Approximate values from a learned model for real and hypothetical materials.

Within ML-r²SCAN, MnGaCu2 (space group I4/mmm, No. 139) is found to have a plasma frequency of 6.28 eV. Within ML-r²SCAN+rVV10, Ca3Ag4Sb4 (space group Immm) is found to have a plasma frequency of 2.33 eV.